Estimated by a model fitted to DFT

ML-estimated r²SCAN+rVV10 run on V(110) on V-ended VB2(0001) (aluminium diboride structure) (remark: this method has passed no lab check, and failed one on pairs that react) finished: W_sep = 5.48 J/m²